At the ML-r2SCAN+U level, the (20$\bar{2}$3) face of Ba$_4$Mn$_2$O$_{10}$Pt (P6$_3$mc, No. 186) shows a predicted surface electronic gap of 1.34 eV. According to ML-DFT-r2SCAN, the (010) face of Sm$_2$Ti$_2$O$_7$ (samarium dititanate) (C2/m, No. 12) (remark: 4f levels left out) has a predicted surface electronic gap of 4.17 eV. At the ML-DFT-r2SCAN level, the (100) surface of LiIn2PTe2 (I-4m2) shows a predicted surface electronic gap of 0.95 eV. At the ML-r2SCAN+U level, the (100) surface of SmTiO3 (Pnma) (remark: 4f levels left out) shows a predicted surface electronic gap of 0.87 eV.